These calculated values have been blurred a little, so none is exact.

Estimated binding energy (positive if they attract) (O_N(+1) + v_N(+1) → O_N–v_N(+2)) for a nearest-neighbor v_N–O_N pair in h-BN (P63/mmc) (remark: O_N–v_N can rearrange into a lower defect) (approximate DFT (r2SCAN)): -1.5 eV.
Approximate hybrid DFT (HSE06) | a nearest-neighbor v_N–Sc_Ga pair in wurtzite GaN | binding energy (positive if they attract) (Fermi level at the valence band's top) | about 0.2 eV
For a system consisting of a nearest-neighbor Te_Si–Al_Si pair in diamond cubic Si (Fd-3m), the approximate DFT (r2SCAN) binding energy (positive if they attract) (Al_Si(-1) + Te_Si(+1) → Al_Si–Te_Si(0)) is 0.69 eV.
For a nearest-neighbor H_i–Mg_Al pair in alpha-Al2O3, the approximate hybrid DFT (HSE06) binding energy (positive if they attract) (Mg_Al(-1) + H_i(-1) → Mg_Al–H_i(-2)) is -0.01 eV.
With the approximate PBE0 functional, the binding energy (positive if they attract) (Si_Hf(0) + W_Hf(-1) → Si_Hf–W_Hf(-1)) for a nearest-neighbor W_Hf–Si_Hf pair in HfZrO4 (Pc, ordered mixed crystal) works out to -0.35 eV.
The binding energy (positive if they attract) (F_O(+1) + F_O(+1) → F_O–F_O(+2)) for a nearest-neighbor F_O–F_O pair in tetragonal SnO, according to approximate hybrid DFT (HSE06), is about -0.08 eV.
Method: approximate DFT (r2SCAN); property: binding energy (positive if they attract) (Cl_S(0) + N_S(-1) → Cl_S–N_S(-1)); structure: a nearest-neighbor N_S–Cl_S pair in 2H-MoS2 (P63/mmc); value: 0.97 eV.
Applied to Sb on Sn's site next to a vacancy of O in rutile SnO2 (P42/mnm), approximate hybrid DFT (HSE06) gives the binding energy (positive if they attract) (Fermi level at the conduction band's bottom) as 0.45 eV.
Entry for a nearest-neighbor F_i–F_O pair in m-ZrO2 (remark: F_O–F_i can rearrange into a lower defect; F_i can rearrange into a lower defect): approximate PBE0 binding energy (positive if they attract) (F_O(0) + F_i(-1) → F_O–F_i(-1)) = 0.49 eV.
System: a nearest-neighbor F_O–B_Be pair in wurtzite BeO (P63mc) (remark: B_Be–F_O can rearrange into a lower defect); functional: approximate hybrid DFT (HSE06); binding energy (positive if they attract) (B_Be(0) + F_O(+1) → B_Be–F_O(+1)): about 1.3 eV.
Property: binding energy (positive if they attract) (Ge_Si(0) + Si_N(+2) → Ge_Si–Si_N(+2)); system: Ge on Si's site next to Si on N's site in β-Si3N4 (P63/m) (remark: Ge_Si–Si_N can rearrange into a lower defect); approximate PBE0 value: about 2.06 eV.
For a nearest-neighbor Cr_i–B_Si pair in diamond cubic Si (Fd-3m), we find the approximate DFT (r2SCAN) binding energy (positive if they attract) (B_Si(-1) + Cr_i(+1) → B_Si–Cr_i(0)) to be 0.55 eV.
We report the approximate PBE0 binding energy (positive if they attract) (F_O(-1) + S_O(0) → F_O–S_O(-1)) for a nearest-neighbor S_O–F_O pair in low quartz (SiO2) as about 0.6 eV.
Property: binding energy (positive if they attract) (Fermi level at mid-gap); system: a nearest-neighbor Si_Al–Hf_Al pair in rhombohedral LaAlO3 (R-3c); approximate hybrid DFT (HSE06) value: about -0.1 eV.
The binding energy (positive if they attract) (La_Hf(+1) + Sc_Hf(+1) → La_Hf–Sc_Hf(+2)) that approximate hybrid DFT (HSE06) assigns to a nearest-neighbor Sc_Hf–La_Hf pair in HfZrO4 (Pc, ordered mixed crystal) (remark: the host may rearrange around La_Hf–Sc_Hf(+2); the host may rearrange around La_Hf(+1); the host may rearrange around Sc_Hf(+1)) is about 0.9 eV.
Note that the approximate hybrid DFT (HSE06) binding energy (positive if they attract) (Ga_Sb(-2) + Si_Sb(-1) → Ga_Sb–Si_Sb(-3)) for a nearest-neighbor Si_Sb–Ga_Sb pair in zinc-blende GaSb (F-43m) is about -0.47 eV.
For B on Be's site next to B on Be's site in wurtzite BeO (P63mc), the binding energy (positive if they attract) (Fermi level at the valence band's top) at the approximate hybrid DFT (HSE06) level of theory is about -0.88 eV.
